These calculated values have been blurred a little, so none is exact

3C-SiC, vanadium diffusing interstitially, 2+ charge state, unpaired electrons: 3 by approximate r2SCAN (remark: If the spin changes on the way, to 1 unpaired electrons, the barrier in r2SCAN could be as low as 2.49 eV; If the spin changes on the way, to 1 unpaired electrons, the barrier in HSE06 could be as low as 2.58 eV) → E_m (3D) 2.49 eV
zinc-blende ZnS (F-43m), Al at a Zn site paired with a H interstitial by approximate HSE06 → ε(+2/0) referenced to the valence band edge 0.68 eV
silicon, Sn occupying one Si site and N at a site normally held by Si on neighbouring sites by approximate HSE06 → (+1/0) level measured from the valence band maximum 0.76 eV
ZnO, Mg on the Zn site paired with a Zn vacancy [-2], wurtzite by approximate HSE06 → migration energy (within the (0 0 1) plane) 1.16 eV
monoclinic HfO2, La substituting for Hf directly beside one Mg atom in place of a host Hf atom by approximate HSE06 (remark: the host may rearrange around La_Hf–Mg_Hf(0); the host may rearrange around La_Hf–Mg_Hf(-1)) → depth of the 0/-1 level below the CBM 5.03 eV
α-quartz SiO2, nearest-neighbor pair of fluorine on the oxygen site and carbon at a silicon site by approximate HSE06 (remark: the host may rearrange around F_O(0)) → charge-neutral pair binding energy 2.29 eV
wurtzite AlN, B_i with charge +3 by approximate r2SCAN → migration barrier (within the (0 0 1) plane) 0.69 eV
zircon (ZrSiO4), substitutional aluminum on the silicon sublattice paired with phosphorus in place of one silicon atom by approximate HSE06 (remark: some electrons of P_Si(-3) may be the host's own) → binding energy evaluated at the host's own trapped electron's level -0.64 eV
ordered zinc-blende GaInAs<sub>2</sub> (P-4m2), vanadium hopping between interstitial positions, +2 charge state, unpaired electrons: 3 by approximate r2SCAN → migration barrier (within the (0 0 1) plane) 1.22 eV
bulk 2H-WS2, N at a S site paired with N substituting for S by approximate HSE06 (remark: N_S–N_S(-1) has its parts in two layers; N_S–N_S(-2) has its parts in two layers) → ε(-1/-2) − E_V 0.24 eV
diamond (C), P substituting for C adjacent to substitutional Sn on the C site by approximate HSE06 (remark: P_C–Sn_C(-1) may not be converged) → depth of the +1/-1 level below the CBM 1.54 eV
monoclinic ZrO2, Al on Zr's site next to F on O's site by approximate HSE06 → binding energy at E_F = mid-gap 0.46 eV
HfSiO4, -2 state of the interstitial S atom, zircon-type by approximate r2SCAN (remark: In r2SCAN a form with the displaced host atom further from the guest, or the host further rearranged, lies up to 0.7 eV below the lowest compact form) → kinetic barrier to long-range diffusion (along [0 0 1]) 0.04 eV
InP (F-43m), migration of interstitial molybdenum, zinc-blende, charge +1, unpaired electrons: 5 by approximate r2SCAN (remark: The test that the top is a first-order saddle didn't settle) → migration energy (in all three dimensions) 0.92 eV
zinc-blende SiGe, Si vacancy paired with B at a site normally held by Si at nearest-neighbour distance, an ordered alloy by approximate HSE06 (remark: B_Si–v_Si can rearrange into a lower defect) → 0/-1 level relative to the VBM 0.65 eV
β-Ga2O3, Li at a Ga site paired with Ti in place of one Ga atom by approximate HSE06 → binding energy (positive if they attract) (Li_Ga(+1) + Ti_Ga(+1) → Li_Ga–Ti_Ga(+2)) -0.23 eV
CaF2 (Fm-3m), phosphorus migration by the interstitial mechanism, fluorite-type, charge +5 by approximate r2SCAN (remark: 7 of the search's elastic bands or relaxations gave no result, which could hide a lower path; In r2SCAN a form with the displaced host atom further from the guest, or the host further rearranged, lies up to 0.1 eV below the lowest compact form; In r2SCAN the search met a form with two or more host atoms on other elements' sites, 2.6 eV under the path's top) → migration enthalpy (in all three dimensions) 2.62 eV
β-Si3N4 (P63/m), nearest-neighbor pair of substitutional Si on the N sublattice and B at a Si site by approximate HSE06 (remark: B_Si–Si_N(0) can rearrange into a lower defect; B_Si–Si_N can rearrange into a lower defect) → fixed-charge binding energy (q = 0) 1.76 eV
bixbyite Sc2O3, Al at a site normally held by Sc as a nearest neighbour of Al occupying one Sc site by approximate HSE06 → location of ε(0/-1) above the valence band edge 6.04 eV
α-Al2O3 (R-3c), N on O's site next to interstitial H by approximate HSE06 (remark: N_O–H_i(+4) may not be converged; the host may rearrange around N_O–H_i(+4)) → complex binding energy for total charge +4 -0.72 eV
HfZrO4 (Pc), Si on Hf's site next to Ta on Hf's site, an ordered alloy by approximate HSE06 → transition level above valence band (+2/+1) 0.62 eV
cubic ZnTe, N substituting for Te paired with a Zn vacancy by approximate HSE06 (remark: N_Te–v_Zn can rearrange into a lower defect) → -2/-3 level below the conduction band minimum 0.71 eV
rock-salt MgO, Fe(i) carrying total charge 0, unpaired electrons: 2 by approximate HSE06 → diffusion barrier (in all three dimensions) 0.44 eV
InGaZnO4 (P2/m), Zn atom occupying a Ga site paired with a missing In atom, an ordered alloy by approximate HSE06 (remark: the host may rearrange around Zn_Ga–v_In(-1); Zn_Ga–v_In can rearrange into a lower defect) → transition level above valence band (-1/-3) 1.72 eV
diamond-cubic Ge (Fd-3m), complex of Sn replacing a Ge atom and interstitial Li by approximate HSE06 → binding energy (positive if they attract) (Sn_Ge(0) + Li_i(+1) → Sn_Ge–Li_i(+1)) 0.39 eV
bulk 2H-MoS2, first-neighbour pair formed by O substituting for S and the Nb-on-Mo substitution by approximate HSE06 → binding energy in the neutral charge state 0.02 eV
AlAs (F-43m), Fe_Al–V_Al pair [-3], zinc-blende, unpaired electrons: 5 by approximate r2SCAN → migration enthalpy (in all three dimensions) 1.7 eV
wurtzite GaN, complex of Ca at a Ga site and Si substituting for Ga by approximate HSE06 → charge-neutral pair binding energy 3.78 eV
zinc-blende GaAs, N on As's site next to a vacancy of Ga by approximate HSE06 (remark: v_Ga can rearrange into a lower defect) → energy lowering upon pairing, N_As(0) + v_Ga(-2) → N_As–v_Ga(-2) 0.64 eV
Cu2O (Pn-3m), O vacancy beside Cl on the O site by approximate HSE06 → complex binding energy with E_F at the valence band's top 0.45 eV
bromellite (BeO), lithium replacing a beryllium atom beside boron on the beryllium site by approximate HSE06 (remark: B_Be–Li_Be(-6) can rearrange into a lower defect; some electrons of B_Be–Li_Be(-6) may be the host's own; B_Be–Li_Be(-6) may not be converged; B_Be(-4) can rearrange into a lower defect; B_Be(-4) may not be converged) → binding energy (positive if they attract) (B_Be(-4) + Li_Be(-1) + e⁻ → B_Be–Li_Be(-6)) -1.63 eV
hexagonal GeO2, V_O vacancy beside a F atom occupying an O site by approximate HSE06 → transition level above valence band (+1/-1) 4.65 eV